These calculated values have been blurred a little, so none is exact.

According to approximate PBE0, the binding energy ((F_O-La_Hf)[2−] formed from F_O[−] + La_Hf[−], > 0 is attractive) for a F-for-O substitution paired with a La-for-Hf substitution in hafnon (HfSiO4) (remark: the host may rearrange around F_O–La_Hf(-2); the host may rearrange around F_O(-1)) equals about -0.09 eV.
In this work, the segregation energy from bulk In0.5Ga0.5P for the S-for-As or S-for-P substitution at the heterointerface of In0.5Ga0.5P on (001)-oriented GaAs (1.56×10¹⁴ atoms/cm²) at the approximate HSE06 level is about -0.05 eV.
Turning to 4H-SiC (000-1) covered by HfW2 (remark: this method failed its lab check), the approximate r2SCAN with HSE06 band edges Schottky barrier to the valence band amounts to 1.60 eV.
Within approximate r2SCAN+rVV10, the interface separation energy for BaSe3 (100) (P-421m) on top of AuBr (001) (P42/ncm) comes to 0.09 J m-2.
The binding energy (neutral defects, > 0 is attractive) obtained with approximate HSE06 for a Li-for-Zn substitution paired with H in an interstitial position in indium gallium zinc oxide InGaZnO4 (P2/m, ordered alloy) is 3.42 eV.
Method: approximate r2SCAN+rVV10 with HSE06 band edges; property: VBM of HfZrO4 relative to Ba2ZrS4; structure: the HfZrO4 (001) (P21) [ferroelectric hafnia (100)]/Ba2ZrS4 (001) (I4/mmm) heterointerface; value: -2.5 eV.
